Estimates from a network trained on simulations for materials that may not exist (not simulated directly):

ML-r²SCAN+rVV10 run on Gd1 Po2 Tl1 (R-3m) finished: bulk modulus = 32.6 GPa
ML-HSE run on (001) C4H4BrN2O3Rb surface (P21/c), from the bulk band edges finished: ionization potential = 6.76 eV
ML-r²SCAN run on Pt1 Sb1 U1 (P63mc) finished: energy of formation = -0.87 eV per atom
ML-HSE06 on a learned potential's paths run on Ca3Al3NbSi2O14 (P321), Ca migration by the vacancy mechanism, charge: 2, path: the easiest finished: migration barrier = 1.75 eV
ML-r²SCAN+rVV10 run on amorphous Ta96Y4 oxide (remark: a learned potential made the glass) finished: density = 7.44 g/cm³
ML-HSE06 + SOC run on In0.5625Al0.4375As0.9375Sb0.0625/InAs0.5P0.5 on InP(001) (remark: this method failed a lab check) finished: electron barrier from the first layer into the second = -0.34 eV
ML-r²SCAN+U run on (010) Mn1 O4 Si1 surface (Cmmm) finished: ionization potential = 7.80 eV
ML-r²SCANh run on zinc tin antimonide (I-42d) finished: estimated band gap = 0.60 eV
ML-r²SCAN run on (10-1) Hf3 Si1 Ta1 Zn1 surface (C2) finished: work function = 3.86 eV
ML-r²SCAN+rVV10 with HSE06 band edges run on AlN(11-20) with a CdTe(110) overlayer finished: valence offset (film less substrate) = 1.59 eV
ML-r²SCAN run on Ca2GaNbO6 (C2/m), (10-1) surface finished: adsorption energy of CH3 by r2SCAN = 0.99 eV
ML-r²SCAN run on amorphous Sr49Al32Si19 oxide (remark: a learned potential made the glass) finished: formation energy = -3.19 eV/atom
ML-r²SCAN run on Ni2As (P-62m) finished: plasma frequency = 3.99 eV
ML-r²SCAN, quasi-harmonic to first order run on Hf12Nb7Al8VPt4 (Pm) finished: mean linear thermal expansion at 300 K by r2SCAN = 7.2 10⁻⁶/K
ML-r²SCAN run on Ta3Ni/amorphous Al2O3, with 2 O/nm² at the interface (remark: a learned potential made the glass) finished: unrelaxed work of separation = 2.71 J/m²
ML-r²SCAN+rVV10 with HSE06 band edges run on AlInAs2(112) [zincblende (110)] with a LaCuO2(01-12) overlayer, lattice match 2 finished: valence offset (film less substrate) = -1.48 eV